Surrogate-model predictions

ZnO [P63mc], germanium hopping via vacancies, wurtzite, on Zn's site, paired with a vacancy of Zn, charge 0 by ML-estimated HSE06 -> hopping barrier for long-range diffusion 1.69 eV
CaF2, Si(i) in charge state 0, fluorite-type by estimated r2SCAN -> migration enthalpy 0.87 eV